## K2LuAlSnO5 (P21/c), (111) surface, from the bulk band edges
ML-DFT (r2SCAN) results
ionization potential: 4.16 eV